Surrogate-model predictions

[estimated r2SCAN+rVV10] GaSb (100) on a Cu₂CdSiTe₄ (001) substrate: interface separation energy = 1.2 J/m^2
[estimated r2SCAN+rVV10] CoAl (110) on a Li₂Se (110) substrate (remark: this method failed a lab check: work of separation): interface separation energy = 1 J/m^2
[estimated r2SCAN+rVV10] Pm-3n W(110) on Pm-3m CuAu3(110): interface separation energy = 4.1 J/m^2
[estimated r2SCAN+rVV10] Ta₂Ni (110) on a BaSe₃ (100) substrate (remark: this method failed a lab check: work of separation): interface separation energy = 3.5 J/m^2
[estimated r2SCAN+rVV10] ferroelectric orthorhombic HfO₂ (110) on a Ca₂Nb₂O₇ (110) substrate: interface separation energy = 1.7 J/m^2
[estimated r2SCAN+rVV10] P63mc MoN(10-10) on Pm-3m LaPd3(100): interface separation energy = 3 J/m^2
[estimated r2SCAN+rVV10] tetragonal YSi₂ (103) on a TiIr₃ (100) substrate: interface separation energy = 5.5 J/m^2
[estimated r2SCAN+rVV10] rhombohedral Ga₂O₃ (0001) on a ZnTe (111)B substrate: interface separation energy = 0.8 J/m^2
[estimated r2SCAN+rVV10] P42/mnm RuO2(100) on F-43m ZnSe(110) (remark: this method failed a lab check: work of separation): interface separation energy = 0.6 J/m^2
[estimated r2SCAN+rVV10] cubic C (100) on a MgV₂O₆ (101̄) substrate: interface separation energy = 1 J/m^2
[estimated r2SCAN+rVV10] BaSe (100) on a cubic ZrO₂ (111) substrate: interface separation energy = 0.5 J/m^2
[estimated r2SCAN+rVV10] P63/mcm Hf5Si3(10-11) on P63/mmc La(0001): interface separation energy = 2.6 J/m^2
[estimated r2SCAN+rVV10] AuZn (110) on a HfH₂ (112) substrate: interface separation energy = 2.4 J/m^2
[estimated r2SCAN+rVV10] I4/mcm TiSb2(112) on P-6m2 WN(0001): interface separation energy = 3.7 J/m^2
[estimated r2SCAN+rVV10] Pm-3m ErMg(111) on Cmcm ScGe2(010): interface separation energy = 2.8 J/m^2
[estimated r2SCAN+rVV10] BaMoO₃ (110) on a VH₂ (110) substrate: interface separation energy = 2.4 J/m^2
[estimated r2SCAN+rVV10] TiRu (100) on a LaS (100) substrate: interface separation energy = 2.6 J/m^2
[estimated r2SCAN+rVV10] PrH₂ (110) on a CrB (010) substrate: interface separation energy = 2.8 J/m^2
[estimated r2SCAN+rVV10] NbPd₃ (112) on a Si (111) substrate (remark: this method failed a lab check: work of separation): interface separation energy = 3.4 J/m^2
[estimated r2SCAN+rVV10] TaS₂ (0001) on an AuSn (101̄0) substrate: interface separation energy = 0.9 J/m^2
[estimated r2SCAN+rVV10] Fm-3m TbTe(100) on I4/m Ti4O5(100): interface separation energy = 1.6 J/m^2
[estimated r2SCAN+rVV10] Ni(001) on MoC(10−11) (tungsten carbide structure) (remark: this method has passed no lab check, and failed one on pairs that react): work of interfacial separation per unit area = 4.3 J/m^2
[estimated r2SCAN+rVV10] Pm-3m TbHg(100) on P-3m1 SrMg2N2(10-11) (remark: this method failed a lab check: work of separation): interface separation energy = 1.7 J/m^2
[estimated r2SCAN+rVV10] Sr₂Sn (100) on a BeSe (110) substrate: interface separation energy = 0.6 J/m^2